ML estimates for possibly hypothetical materials (not simulated directly):

Calculations on trigonal Se(10-10)/cubic MgAl2O4(110) with ML-r2SCAN+rVV10 (remark: this method failed a lab check) yield a work of separation of 0.44 J/m².
Calculations on the junction between Na0.5K0.5TaO3 and Bi0.5La0.5GaO3, pseudomorphic on KTaO3(001) with an ML model of a dielectric-dependent hybrid with spin–orbit coupling (remark: this method failed a lab check) yield an electron barrier from the first layer into the second of 0.97 eV.
With ML-r2SCAN+rVV10, we obtain for Cu2CdGeS4 (I-4) a mean lattice thermal conductivity with one isotope of each element at 300 K by the Boltzmann equation in r2SCAN of 4.4 W/(m K).
Calculations on MgCa3O4 (Pm-3m) with ML-HSE06 yield an estimated band gap of 5.15 eV.
With ML-r2SCAN+rVV10, we obtain for melt-quenched amorphous GeAsSe (atomic ratio Ge:As:Se = 30:34:36) (remark: a learned potential made the glass) a formation energy of -0.04 eV/atom.
Calculations on MgPS3F (R-3) with ML-DD-r2SCANH yield an estimated band gap of 4.79 eV.
With ML-r2SCAN+rVV10, we obtain for CoAl(110) on a SrVO3(110) substrate (remark: this method failed a lab check) a work of separation of 1.50 J/m².
With ML-r2SCAN, we obtain for amorphous Ge55Al29Sr16 oxide (remark: a learned potential made the glass) a formation energy of -2.57 eV/atom.
Calculations on Al_Ge in Mg6GeO8 (Fm-3m) with ML-HSE06 (remark: further charges may be stable) yield a transition level above valence band (0/-1) of 0.93 eV.
With ML-r2SCAN on a learned potential's paths, we obtain for migration of the Au vacancy in KNa2AuO2 (C2/c) (ion charge: 2, path: the easiest) a migration barrier of 1.34 eV.
With an ML model of a dielectric-dependent hybrid with spin–orbit coupling, we obtain for the junction between KNbO3 and Ca0.5Sr0.5HfO3, pseudomorphic on CaZr0.5Hf0.5O3(001) (remark: this method failed a lab check) a hole barrier from the first layer into the second of 0.56 eV.
Calculations on BaZn(CO3)2 (R-3) with ML-r2SCAN yield a shear modulus of 27.0 GPa.
With ML-HSE06, we obtain for TiW2O8 (P213) an electronic permittivity of 3.75.
With ML-r2SCAN+rVV10, we obtain for monolayer MoS2 contacted by NbC(100) a unrelaxed work of separation of 0.73 J/m².
With ML-r2SCAN+U, we obtain for Ni4Mo3O14 (P42/mnm) an energy of formation of -1.49 eV/atom.
With ML-r2SCAN+rVV10, we obtain for melt-quenched amorphous Hf–Sc–La–O–N (28.2 at.% Hf, 6.9 at.% Sc, 5.2 at.% La, 29.8 at.% O and 29.8 at.% N) (remark: a learned potential made the glass) a Young's modulus of 142 GPa.